# Properties predicted by machine learning for known or invented materials (not simulated directly)

gadolinium copper oxide GdCu2O4 in I41/a; ML-HSE06, on the structure from r²SCAN+U; optical dielectric constant ε∞ calculated with HSE06 5.98
BaSrSiO4 in P212121; ML-r²SCAN; electronic contribution to the dielectric constant from r2SCAN 3.25
Al2PuN3 in Cmc21; ML-HSE; electronic contribution to the dielectric constant 6.29
NiO5Te2 in Pnma; ML-r²SCAN; electronic contribution to the dielectric constant 4.54
silver vanadium oxide Ag3VO4 in P63mc; ML-r²SCAN; electronic contribution to the dielectric constant from r2SCAN 5.22
Fe3Cu6Sn3GeS14 in P-1; ML-r²SCANh; electronic contribution to the dielectric constant 9.0
potassium holmium gallium sulfide K7Ho2Ga7S17 in I222; ML-HSE; electronic contribution to the dielectric constant 4.26
cesium niobium iron oxide Cs8Nb2Fe4O15 in P21/c; ML-HSE06, on the structure from r²SCAN; electronic contribution to the dielectric constant 3.32
ordered Ba0.5Ca0.5S in C2/m; ML-r²SCAN; electronic contribution to the dielectric constant 4.55
Mg3(VO4)2 in P21/c; ML-r²SCAN; electronic contribution to the dielectric constant 3.41
Ga3Na2S8SiTl in P-1; ML-r²SCAN; electronic contribution to the dielectric constant from r2SCAN 4.73
CaFe2O12Se4 in P1; ML-HSE; electronic contribution to the dielectric constant 3.70
magnesium lanthanum oxide MgLa2O4 in Pna21; ML-r²SCAN; electronic contribution to the dielectric constant from r2SCAN 4.26
La2Cd2O3Se2 in I4/mmm; ML-r²SCAN and PBEsol+U; electronic contribution to the dielectric constant 6.79
As16MgSi8Sr4Zn3 in P1; ML-r²SCAN; electronic contribution to the dielectric constant from r2SCAN 10.5
beryllium titanium nitride Be5TiN4 in P63/mmc; ML-HSE; electronic contribution to the dielectric constant 6.50
AsBe2GeP3Si in P2; ML-r²SCAN; electronic contribution to the dielectric constant from r2SCAN 9.6
(NO)(AsF6) in I213; ML-HSE; electronic contribution to the dielectric constant 2.09
Ge2La10O15S10Si3 in P21/c; ML-HSE; electronic contribution to the dielectric constant 4.69
Sr2FeGe2O7 in P-421m; ML-r²SCAN+U and HSE06; electronic contribution to the dielectric constant 3.00
Ag4BeS7Si2 in Cc; ML-r²SCAN; electronic contribution to the dielectric constant from r2SCAN 5.97
calcium copper niobium oxide CaCuNb2O7 in P21/c; ML-PBEsol+U; electronic contribution to the dielectric constant 5.86
CFN2Y in Cmcm; ML-HSE; electronic contribution to the dielectric constant 3.71
double perovskite Ba2InNbO6; ML-HSE; electronic contribution to the dielectric constant 4.27
potassium lutetium oxide KLuO2 in R-3m; ML-HSE; electronic contribution to the dielectric constant 3.26
calcium aluminum chromium oxide CaAlCrO4 in Pnma; ML-HSE; electronic contribution to the dielectric constant 3.78
SmTmO3 in R-3; ML-HSE06, on the structure from r²SCAN; optical dielectric constant ε∞ calculated with HSE06 3.74
CMgO4 in P21; ML-HSE; electronic contribution to the dielectric constant 2.30
Zn2TiO4 in C2; ML-r²SCAN; electronic contribution to the dielectric constant from r2SCAN 4.85
Ba2CoNbO6 in Cm; ML-r²SCAN+U; electronic contribution to the dielectric constant 5.65
barium zinc oxide BaZn2O3 in P4/ncc; ML-r²SCAN; electronic contribution to the dielectric constant from r2SCAN 4.23
titanium cobalt oxide Ti2Co2O7 in Fd-3m; ML-PBEsol+U; electronic contribution to the dielectric constant 10.6